Properties predicted by machine learning (not simulated directly):

With ML-r²SCAN+rVV10, we obtain for NaZnSb2 (space group Pmmn) an enthalpy of formation of -0.23 eV per atom.

With ML-DFT-HSE06, we obtain for Bi-site Rh in BGO (space group I-43d) (remark: further charges may be stable) a (0/-) acceptor level above the valence band of 2.26 eV.

Calculations on rhombohedral silver tantalate (space group R3c) with ML-DFT-r2SCAN yield an ε∞ (r2SCAN) of 5.78.

Calculations on the NiIr/ZrO2 interface, with 4.5 interfacial O atoms per nm² with ML-DFT-r2SCAN (remark: a learned potential made the glass) yield an unrelaxed Wad of 2.40 J m-2.

With ML-r²SCAN+D3, we obtain for glassy germanium-tellurium (18 at.% Ge and 82 at.% Te) (remark: a learned potential made the glass) an E_form of 0.09 eV per atom.

Calculations on rhodium monophosphide (space group Fm-3m) with ML-r²SCAN, from the Fermi surface yield an average unscreened plasma frequency of 6.07 eV.

Calculations on P42/mnm IrO2(100) on Fd-3m ZnGa2O4(100) with ML-r²SCAN+rVV10 with HSE06 band edges (remark: this method failed a lab check) yield an n-type Schottky barrier of 1.44 eV.

Calculations on NaCsSe (space group P2/c) with ML-DFT-r2SCAN yield a modulus of rigidity of 9.5 GPa.

With ML-r²SCAN with HSE06 band edges, we obtain for O-site F in caesium carbonate (space group P3m1) (in the growth limit that most favours this defect) (remark: further charges may be stable) a defect formation energy E^f for a mid-gap Fermi level of 1.71 eV.

With ML-DFT-r2SCAN, we obtain for the Sc_Al + Al_Sc antisite pair in Al4Sc3Y (space group Pmma) (charge: 0) a ΔE for site exchange of a nearby atom pair of 1.33 eV.

Calculations on Al with Zr in solid solution (750 K) with ML-DFT-r2SCAN yield a Gibbs free energy of grain boundary segregation of -0.43 eV.

Calculations on a substitutional Sb dopant in elemental silicon (space group Cmcm) (in the growth limit that most favours this defect) with ML-r²SCAN with HSE06 band edges (remark: further charges may be stable) yield a defect formation energy E^f for a mid-gap Fermi level of 0.66 eV.

With ML-r²SCAN+rVV10, we obtain for glassy Ca18.8Al14.8Hf11.2O38.6N16.5 (remark: a learned potential made the glass) a Young's modulus of elasticity of 110 GPa.

With ML-DFT-r2SCAN, we obtain for the (110) face of InZnBO4 (space group I-42d) a VBM depth below vacuum of 6.73 eV.

With ML-DFT-r2SCAN, we obtain for the crystalline Ti3HfN4/HfO2 interface, with 4.5 interfacial O atoms per nm² (remark: a learned potential made the glass; this method failed a lab check) an effective work function of the metal on the dielectric of 4.80 eV.

With ML-DFT-r2SCAN, we obtain for OsFeSi2 (space group P2_1) a Drude plasma energy ħΩ_p of 1.16 eV.

Calculations on S-site C in VCu2RbS4 (space group Ama2) with ML-DFT-HSE06 (remark: further charges may be stable) yield a (0/-) acceptor level above the valence band of 1.11 eV.

With ML-rev-vdW-DF2, we obtain for AlGa7Bi24O48 (space group Cm) a predicted electronic band gap of 2.17 eV.

Calculations on CuScO3 (space group P63cm) with ML-r²SCAN+U yield a modulus of rigidity of 73 GPa.

With ML-DD-RSH-CAM, we obtain for interstitial H in 2H β-copper thiocyanate (remark: further charges may be stable) a (0/-) acceptor level above the valence band of 2.11 eV.

With ML-r²SCAN+D3, we obtain for amorphous Ge15As13S42Te30 (remark: a learned potential made the glass) a predicted E_gap (excl. tail states) of 1.49 eV.

With ML-DFT-r2SCAN, we obtain for NbCr on amorphous Al2O3 (remark: a learned potential made the glass) an unrelaxed Wad of 2.65 J m-2.

With ML-DFT-HSE06, we obtain for the (100) surface of Ba2MoO5 (space group C2/m) (from the bulk band edges) a VBM depth below vacuum of 6.26 eV.

With ML-DFT-r2SCAN, we obtain for NaRb2PO4 (space group P2_1/m) an enthalpy of formation of -2.38 eV per atom.

With ML-r²SCAN+rVV10, we obtain for Ga2V7Ti35Zr5Sb22 (space group P-62m) a modulus of rigidity of 65 GPa.

With ML-DFT-r2SCAN, we obtain for AlCdLi2 (space group F-43m) an incompressibility of 45.6 GPa.

Calculations on Sn10Ca4Na6Te17Se2 (space group C2/c) with ML-DFT-r2SCAN yield an enthalpy of formation of -0.84 eV per atom.

Calculations on Ni12Y (space group I4/mmm) with ML-DFT-r2SCAN yield a room-temperature resistivity of 10.7 μΩ-cm.

With an ML model of a learned potential, we obtain for glassy Mg-Si-Ta-O (cation ratio Mg:Si:Ta = 57:32:11) a mass density (ρ) of 3.60 g/cm³.

With ML-DFT-HSE06, we obtain for PdInSr (space group Pnma) a predicted electronic band gap of 0.00 eV.

Calculations on a neutral Pb vacancy in Ba2Au7Pb12 (space group P-3) (Pb-rich) with ML-DFT-r2SCAN yield an E_form of 0.61 eV.

With ML-DFT-r2SCAN, we obtain for amorphous Al58Bi25La17 oxide (remark: a learned potential made the glass) a static dielectric constant ε0 of 15.5.